These calculated values have been blurred a little, so none is exact.

Estimated valence-band edge of Hg0.1875Zn0.6875Cd0.125Se above that of Cd0.125Mg0.875S for Hg0.1875Zn0.6875Cd0.125Se/Cd0.125Mg0.875S, strained to ZnSe0.9375Te0.0625 (001) (approximate HSE06 with spin–orbit coupling): 1.58 eV.
Modelling cadmium sulfide/CdS0.8125Se0.1875, strained to InP (001) with approximate HSE06 with spin–orbit coupling, one finds that the valence-band edge of CdS above that of CdS0.8125Se0.1875 is 0.0 eV.
Modelling InP0.875Sb0.125/AlP0.3125Sb0.6875 on InP(001) with approximate HSE06 with spin–orbit coupling, one finds that the valence-band edge of InP0.875Sb0.125 above that of AlP0.3125Sb0.6875 is about -0.23 eV.
With exchange and correlation described by approximate dielectric-dependent hybrid with spin–orbit coupling, the valence-band edge of PbHfO3 above that of Ba0.5Sr0.5HfO3 for PbHfO3/Ba0.5Sr0.5HfO3 on Ba0.5Sr0.5HfO3(001) is about 1.18 eV.
Checked the approximate dielectric-dependent hybrid with spin–orbit coupling valence-band edge of β-Al0.5Ga1.5O3 above that of β-Al0.5In0.25Ga1.25O3 for β-Al0.5Ga1.5O3/β-Al0.5In0.25Ga1.25O3, strained to β-Ga2O3 (001) (remark: this method failed a lab check: barrier for holes) and got -0.14 eV.
Estimated valence-band edge of Al0.625Ga0.375As above that of Cd0.0625Mg0.9375S for Al0.625Ga0.375As/Cd0.0625Mg0.9375S, strained to GaAs (110) (approximate HSE06 with spin–orbit coupling): about 2.21 eV.
At the approximate HSE06 with spin–orbit coupling level, the valence-band edge of Si0.90625Ge0.09375 above that of Si0.625Ge0.375 for Si0.90625Ge0.09375/Si0.625Ge0.375, strained to Si (001) is about -0.26 eV.
Estimated valence-band edge of In0.25Al0.3125Ga0.4375N above that of In0.0625Al0.625Ga0.3125N for In0.25Al0.3125Ga0.4375N/In0.0625Al0.625Ga0.3125N, strained to ZnO (0001) (remark: this method failed a lab check: barrier for holes) (approximate HSE06 with spin–orbit coupling): about 0.3 eV.
The short answer is that the approximate HSE06 with spin–orbit coupling valence-band edge of ZnO above that of Mg0.125Zn0.875O for zinc oxide/Mg0.125Zn0.875O, strained to GaN (10−10) (remark: this method failed a lab check: barrier for holes) is about 0.31 eV.
